Note: every value here is a machine-learned estimate of the named method's result; none was calculated or measured. Some random noise has been added.

The interfacial work of separation for the Ta (110)/HfO$_{2}$ (001) (baddeleyite structure) interface after the addition of O at a dose of 7.6e14 cm^-2 (remark: this method failed a lab check: a work of adhesion's change between two substrates), according to ML-r²SCAN+rVV10, is 2.2 J/m^2.
According to ML-r2SCAN meta-GGA, the relaxed work of separation (impurity left on the energetically preferred surface) for an overlayer of Be (0001) on KBr (110) (rock salt type) with 12.7 F atoms per square nanometre at the buried interface (remark: not checked against measurements) equals about 0.25 J/m^2.
With exchange and correlation described by ML-r2SCAN meta-GGA, the separation energy per unit area (after relaxation, impurity kept on the side that minimizes the energy) for the Rh (001)/B-terminated NbB$_{2}$ (0001) (aluminium diboride type) boundary decorated with Cl at 0.38 monolayer coverage (remark: not checked against measurements) is about 1.0 J/m^2.
In ML-r2SCAN meta-GGA, the interfacial work of separation (both surfaces relaxed, impurity retained by the one that binds it more strongly) associated with the interface between Rh (111) and TiO$_{2}$ (110) (rutile structure) containing 0.33 ML of B (remark: not checked against measurements) is 2.05 J/m^2.
